Estimates, from a fitted model

For each compound: ML-estimated fundamental band gap [eV]; ML-estimated hardness [GPa]; ML-estimated rigidity [GPa]; ML-estimated volume modulus [GPa]
Nd3Ga9Ge2S22, 2.83, 4.7, 25.2, 52
Mn7Ge0.2Si0.8O12, 1.80, 10, 58, 164
In0.24Ga0.76NO0.052 (P63mc), 2.52, 13, 90, 172
LaZn3N3, 1.49, 7.6, 75, 129
Ga2AlBi0.05Sb2.95, 0.94, 4.0, 31.9, 57
Cr5.98Cu3.02S8, 1.03, 3.6, 39.8, 82
Ce3 K1 Rb4 S6 Se1, 2.38, 1.5, 16.5, 32.6
Si0.75C0.25 (Fd-3m), 1.07, 15, 100, 140
Cu0.01Be0.99O, 6.64, 15, 153, 215
Al3 Li3 N4, 4.69, 11, 99, 128
Ca0.93Sr0.07O, 6.66, 5.8, 76, 111
Ga1 Gd2 Ni1 O6 (P21/c), 1.90, 10, 73, 177
As1 Hg1 Na1 S3, 2.32, 0.79, 12.4, 25.6
Cs2Sc2Hg3Se7, 2.05, 1.2, 14.9, 28.0
Li0.3Cu1.7CdSnS4, 1.42, 2.5, 23.0, 63
CsSc3Zn2O7, 4.62, 7.7, 58, 117
Ag4 Mn1 Sb2 Se8 Sn2, 0.94, 1.4, 16.2, 45.9
Li2 O15 Sr5 W3, 3.81, 6.7, 55, 107
Bi4Ge0.65Si2.35O12, 4.22, 6.8, 47.0, 72
BaTiN2O6, 3.35, 2.0, 18.6, 46.0
Ag1 Cl2 O8 V1, 2.56, 1.8, 11.8, 24.7
Ag2CoGeS4, 1.93, 2.7, 20.4, 61
Pt1 S1 Se1 (Pbca), 0.79, 2.3, 31.7, 48.9
Si0.05Ge0.95, 0.77, 6.8, 50, 75
Sn0.98Ge0.02S, 1.13, 0.71, 20.8, 34.5
Ag2C0.92I0.08O3, 2.63, 1.8, 16.0, 64
CsZr0.4W1.6O6, 3.52, 4.7, 35.2, 67
Ca2GdH7Pd, 1.72, 3.8, 37.2, 59
CsAl0.79W1.21S6, 2.19, 1.7, 9.5, 16.8
Br1 N4 Nd3 Zr1, 2.12, 7.3, 55, 103
Bi2 Ca1 Se4, 0.61, 1.1, 21.5, 43.5
Fe3 Ge1 K1 O7, 2.28, 6.4, 40.7, 98